Estimates, from a fitted model

Each compound, then its ML-estimated total thermal conductivity [W/(m K)]
Sc0.81Yb0.19BO3 is 8
Ba2Mo3IrO10 is 2.0
ordered Rb₀.₅Na₁.₅Se is 2.0
InAs₀.₁₂Sb₀.₈₈ is 5.8
BaLaTeO is 4.1
Sr2Fe1.14Mo0.86O6 is 3.0
Fe₂Os is 44
Cd₀.₁₉₄Mn₀.₇₇₆Fe₀.₀₂Mg₀.₀₀₅CO₃ is 3.5